These calculated values have been blurred a little, so none is exact

When Fe migration by the vacancy mechanism in Al2O3 (C2/m) (θ-phase, on Al's site, paired with a vacancy of Al, charge -3, unpaired electrons: 5) is calculated with approximate r2SCAN meta-GGA, the migration energy along [0 1 0] is 2.5 eV.